A fitted model's guesses for materials that may not exist (not simulated directly).

We ran ML-HSE06 with spin–orbit coupling on the GaAsP (P content 12.5%)/InAlP (In content 56.25%) heterojunction on AlAs0.6875P0.3125(001) (remark: this method failed a lab check) and found that its conduction band offset of In0.5625Al0.4375P with respect to GaAs0.875P0.125 is 0.03 eV. When a dilute Y solute in Ta (Im-3m) is calculated with ML-DFT (r2SCAN), the solution energy relative to the elemental solute is 2.10 eV.